GaCoO3(10-1) surface (No. 13) | ML-r2SCAN meta-GGA | E_vac − E_VBM 5.87 eV
amorphous silicon aluminum tantalum oxynitride (Al/(Si+Al+Ta) = 0.38, Ta/(Si+Al+Ta) = 0.11, N/(N+O) = 0.14) | ML-r2SCAN meta-GGA (remark: a learned potential made the glass) | energy of formation per atom -2.67 eV/atom